ML estimates for possibly hypothetical materials (not simulated directly).

Q: What does an ML model of the study of a defect (r2SCAN+rVV10, against HSE06's band edges) give for H in an interstitial position (H_i) in PtS2 (space group P-1) (remark: further charges may be stable)?
A: The defect's formation energy in mid-gap, under the growth that favours it is 1.21 eV.

Q: What does ML-r2SCAN+rVV10 with HSE06 band edges give for R-3c Ti2O3(0001) on Ama2 Sr2GeSe4(100), fit 4 (remark: this method failed a lab check)?
A: The electron barrier is 0.34 eV.

Task: estimate the ML-HSE06 + spin-orbit coupling result for Si/Si0.78125Ge0.21875 on Si0.5Ge0.5(001) (remark: this method failed a lab check).
Answer: electron barrier from the first layer into the second 0.18 eV

Task: estimate the ML-r2SCANh result for Ca6CBi2 (space group Fm-3m).
Answer: estimated band gap 0.57 eV

Q: What does ML-r²SCAN give for FeGa5 (space group P63/m)?
A: The formation energy is 0.04 eV/atom.

Task: estimate the ML-r²SCAN result for PbMgCr2O8 (space group P-3m1).
Answer: electron effective mass 3.1 m_e

Q: What does ML-HSE06 + spin-orbit coupling give for the In0.3125Ga0.6875As0.1875Sb0.8125/InGaSb (In content 25%) heterojunction grown on Hg0.6875Cd0.3125Se(001) (remark: this method failed a lab check)?
A: The electron barrier from the first layer into the second is 0.20 eV.

Task: estimate the ML-r²SCAN result for KTa2Mo2S8N16 (space group Cmcm).
Answer: bulk modulus 37.3 GPa

Task: estimate the ML-r²SCAN result for a dilute Fe solute in Al (space group Fm-3m).
Answer: heat of solution from its element -0.44 eV

Task: estimate the ML model of a dielectric-dependent hybrid + spin-orbit coupling result for the β-Al0.75In0.25GaO3/β-Al1.25In0.5Ga0.25O3 heterojunction grown on β-Al1.5Ga0.5O3(−201) (remark: this method failed a lab check).
Answer: hole barrier from the first layer into the second -0.08 eV

Task: estimate the ML-r2SCAN+rVV10 result for a SrTl(111) (Pm-3m)/CsH(100) (Fm-3m) stack (remark: this method failed a lab check).
Answer: work of separation 0.56 J/m²

Q: What does ML-DD-RSH-CAM give for Se-site Br (BrSe) in Ba2B4Se13 (space group P21/c) (remark: further charges may be stable)?
A: The transition level above valence band (+1/0) is 1.08 eV.